{"compound": "C8H4F3I", "space_group": "P21/c, monoclinic", "system": "hydrogen monovacancy", "method": "ML-HSE06 hybrid DFT", "remark": "further charges may be stable", "transition level above valence band (0/-1) [eV]": 3.22}
{"compound": "Cu2HfTe3 (copper hafnium telluride)", "space_group": "C2/m, monoclinic", "system": "nitrogen substituting for tellurium", "method": "ML-r2SCAN with HSE06 band edges", "remark": "further charges may be stable", "transition level above valence band (0/-1) [eV]": 0.02}
{"compound": "ScGaFeN3", "space_group": "Pn-3", "system": "N on Sc's site", "method": "ML-r2SCAN with HSE06 band edges", "remark": "further charges may be stable", "transition level above valence band (0/-1) [eV]": 1.51}
{"compound": "K8O3Br2", "space_group": "C2/m", "system": "N on O's site", "method": "ML-HSE06 hybrid DFT", "remark": "further charges may be stable", "transition level above valence band (0/-1) [eV]": 2.57}
{"compound": "LaB3S6", "space_group": "C2/c, monoclinic", "system": "platinum substituting for sulfur", "method": "ML-r2SCAN with HSE06 band edges", "remark": "further charges may be stable", "transition level above valence band (0/-1) [eV]": 1.85}
{"compound": "Zr5H5AgClN3O3", "space_group": "P21212", "system": "N vacancy", "method": "ML-HSE06 hybrid DFT", "remark": "further charges may be stable", "transition level above valence band (0/-1) [eV]": 2.65}
{"compound": "BeSiAsP", "space_group": "I212121", "system": "Ge on As's site", "method": "ML-HSE06 hybrid DFT", "remark": "further charges may be stable", "transition level above valence band (0/-1) [eV]": 0.49}
{"compound": "BaWO4 (barium tungstate)", "space_group": "I41/a, tetragonal", "system": "niobium substituting for tungsten", "method": "ML-DD-RSH-CAM", "remark": "further charges may be stable", "transition level above valence band (0/-1) [eV]": 3.13}
{"compound": "Pr7Ta3O18", "space_group": "P1", "system": "W on Ta's site", "method": "ML-DD-RSH-CAM", "remark": "further charges may be stable; 4f levels left out", "transition level above valence band (0/-1) [eV]": 5.12}
{"compound": "BaBi2O4 (barium bismuth oxide)", "space_group": "C2/m, monoclinic", "system": "vanadium substituting for bismuth", "method": "ML-r2SCAN+rVV10 with HSE06 band edges", "remark": "further charges may be stable", "transition level above valence band (0/-1) [eV]": 3.38}
{"compound": "ordered In0.25Ga0.75Sb", "space_group": "P-43m, cubic", "system": "antimony on the gallium site", "method": "ML-HSE06 hybrid DFT", "remark": "further charges may be stable", "transition level above valence band (0/-1) [eV]": 0.90}
{"compound": "ZnGeAsP", "space_group": "Cc, monoclinic", "system": "neodymium substituting for zinc", "method": "ML-r2SCAN with HSE06 band edges", "remark": "further charges may be stable; 4f levels left out", "transition level above valence band (0/-1) [eV]": 1.47}
{"compound": "Y2O3 (yttrium oxide)", "space_group": "P-3m1, trigonal", "system": "zirconium substituting for yttrium", "method": "ML-r2SCAN with HSE06 band edges", "remark": "further charges may be stable", "transition level above valence band (0/-1) [eV]": 5.25}
{"compound": "Mo2O11P2", "space_group": "Pnma, orthorhombic", "system": "nitrogen substituting for oxygen", "method": "ML-r2SCAN with HSE06 band edges", "remark": "further charges may be stable", "transition level above valence band (0/-1) [eV]": 2.20}
{"compound": "Ca2CrN3H", "space_group": "P4/mbm, tetragonal", "system": "nitrogen monovacancy", "method": "ML-HSE06 hybrid DFT", "remark": "further charges may be stable", "transition level above valence band (0/-1) [eV]": 1.69}
{"compound": "Na4GeO4 (sodium orthogermanate)", "space_group": "P-1, triclinic", "system": "aluminum substituting for germanium", "method": "ML-HSE06 hybrid DFT", "remark": "further charges may be stable", "transition level above valence band (0/-1) [eV]": 1.72}